Machine-learning estimates, not calculations

Within estimated r2SCAN, the interstitial Co atom in charge state +3 in orthorhombic YF3 is found to have an energy barrier for diffusion (excluding formation) of 1.99 eV.

Within ML-predicted r2SCAN, N substituting O and migrating via a O vacancy in charge state -1 in GeO2 in P42/mnm (rutile) is found to have a migration enthalpy of 3.61 eV.

Within ML-predicted r2SCAN, mobile interstitial Hf [+4] in zinc-blende CdTe is found to have a migration barrier of 1.54 eV.